Surrogate-model predictions:

[ML-r²SCAN+rVV10] NaAg2AsS4 (I4mm): magnetic moment per atom = 0.000 μB/atom
[ML-DFT-r2SCAN] Hf2TaBeCo2Mo (I4/mmm): universal anisotropy index A^U = 0.207
[ML-r²SCAN shifted to the HSE06 gap] rhombohedral In2Lu2Ba3O9 (R32, No. 155): optical anisotropy Δn (589 nm) = 0.040
[ML-r²SCAN+rVV10] tetragonal Zn4BaKAs4 (P4/mmm, No. 123): interband part of Im ε(ω) at a photon energy of 1.5 eV = 1.80
[ML-r²SCAN+rVV10 and r²SCAN] tetragonal Ga2Se2S (I41md, No. 109): max. thickness-mode k² = 0.23 %
[ML-r²SCAN+U] triclinic Np3PuK8Cs4O20 (P-1, No. 2): stiffness coefficient c66 = 20.6 GPa
[ML-DFT-r2SCAN] tetragonal Cd4Tm8Ba5O21 (I4/m, No. 87): basal-plane hole effective mass = 3.12 m_0
[ML-r²SCAN+rVV10] Rb4MgCdInBr11 (Ima2): modulus of elasticity = 25.1 GPa